## Sc4GaPbC2 (P63mc)
ML-r²SCAN results
width of hyperbolic range: 0.407 eV

## Ti16I16Br3Cl21 (Pca21)
ML-r²SCAN+U shifted to the HSE06 gap results
refractive index at 589 nm (along c): 2.18

## C8H8Cl2TiAs4 (I4122)
ML-r²SCAN+rVV10 results
vibrational free energy (600 K): 73 meV/atom

## BaCaTa$_{2}$FeCoO$_{10}$ (No. 12)
ML-r²SCAN+U shifted to the HSE06 gap results
refractive index at 589 nm: 2.26

## VNiPd (C2/m)
ML-r²SCAN results
states at Fermi level: 0.68 per eV per atom

## CuBS$_{2}$ (No. 122), hydrogen interstitial defect (H$_{i}$)
ML-r²SCAN+rVV10, against HSE06's band edges results
defect's deepest level, from the nearer band edge: 1.18 eV

## CoPd3RhAu (I41/a)
ML-r²SCAN results
transverse sound speed: 2.19 km/s

## UCu$_{4}$Si$_{2}$ (No. 65)
ML-r²SCAN results
longitudinal sound speed: 5.00 km/s

## calcium indium sulfide (No. 66), substitutional tin on the indium site (Sn$_{In}$)
ML-r²SCAN with HSE06 band edges results
remark: further charges may be stable
transition level below conduction band (+1/0): 0.79 eV

## SrNi$_{4}$Si$_{2}$ (No. 140)
ML-r²SCAN results
spin polarisation at Fermi level: 2 %

## NdMg$_{12}$Ga$_{6}$Fe$_{6}$Pd (No. 12)
ML-r²SCAN results
remark: 4f moments left out
size of the spin polarisation at Fermi level: 1.0 %

## GaSeO$_{4}$ (No. 12)
ML-HSE06 results
predicted least direct gap: 4.64 eV